Calculated results with some random noise added

At the approximate HSE06 level, Al substituting for Si and the Ti_Hf substitutional defect side by side in hafnon, HfSiO4 shows a Fermi-level-dependent binding energy at mid-gap of 0.11 eV.

According to approximate HSE06, a complex of a N_O substitution and Si at a Ga site in β-Ga2O3 (remark: N_O–Si_Ga(+5) is lower with its parts further apart; N_O–Si_Ga(+5) has rearranged away from the named sites; the host may rearrange around N_O–Si_Ga(+5); N_O–Si_Ga(+5) may not be converged) has a fixed-charge binding energy (q = +5) of -1.24 eV.

According to approximate HSE06, a nearest-neighbor pair of Ta replacing a Hf atom and Mg replacing a Hf atom in baddeleyite-type HfO2 has a binding energy, neutral complex from neutral partners of 3.26 eV.

At the approximate HSE06 level, a complex of O on the As site and a H_i interstitial in zinc-blende GaAs shows a binding energy for all-neutral constituents of 2.52 eV.